Q: What does ML-r²SCAN+rVV10 with HSE06 band edges give for Fm-3m PtIn2(110) on R-3m Sr3P2O8(0001) (remark: this method failed a lab check)?
A: The n-SBH is 4.76 eV.

Task: estimate the ML-r²SCAN with HSE06's shift result for amorphous Sb20Ge19Si17Te44 (remark: a learned potential made the glass; this method failed a lab check).
Answer: predicted Tauc bandgap E$_g$ 0.61 eV